Surrogate-model predictions for known or invented materials (not calculations):

1. film of CuAl₂ (101) on SrZn₂P₂ (101̄1): ML-r²SCAN+rVV10 with HSE06 band edges (remark: this method failed a lab check) electron Schottky barrier 0.7 eV
2. RbLuSe₂ (P3₁), T = 300 K: ML-r²SCAN+rVV10 isotopically pure κph 2.2 W m⁻¹ K⁻¹